Estimates for ideal, clean interfaces

Formula & Theory & Remark & Work of separation [J/m²] \\
\hline
Y(0001)–MoN-terminated δ-MoN-type MoN(11−20) interface & surrogate r2SCAN+rVV10 & this method has passed no lab check, and failed one on pairs that react & 3.5 \\
RhTe(10-11) grown on Bi2O2Te(101) & surrogate r2SCAN+rVV10 & this method failed a lab check: work of separation & 1.4 \\
Nb5B6(010) grown on tetragonal PbTiO3(100) & surrogate r2SCAN+rVV10 & this method failed a lab check: work of separation & 2.9 \\
Co(0001)–Co-terminated FeSi-type CoSi(111) interface & surrogate r2SCAN+rVV10 & this method has passed no lab check, and failed one on pairs that react & 3.7 \\
Pt2Si(100) grown on AlGaAs2(100) [zincblende (110)] & surrogate r2SCAN+rVV10 & this method failed a lab check: work of separation & 2 \\
Ca(100) grown on La4Ti3O12(10-14) & surrogate r2SCAN+rVV10 & this method failed a lab check: work of separation & 1.4 \\
P63/mcm Zr5Ge3(10-10) on Cmcm ZrSi2(021) & surrogate r2SCAN+rVV10 & - & 3.1 \\
RbO(011) grown on CdP2(100) & surrogate r2SCAN+rVV10 & - & 0.4 \\
Mg(0001) grown on hexagonal CdSe(10-10) & surrogate r2SCAN+rVV10 & this method failed a lab check: work of separation & 0.8 \\
Bi(0001) on YF3(111) (β-YF3 structure) & surrogate r2SCAN+rVV10 & this method failed a lab check: a work of adhesion's change between two substrates & 0.3 \\
Nb4O5(201) grown on Ba2NF(01-12) & surrogate r2SCAN+rVV10 & this method failed a lab check: work of separation & 0.6 \\
Ni(100) grown on V6Si5(010) & surrogate r2SCAN+rVV10 & - & 5.1 \\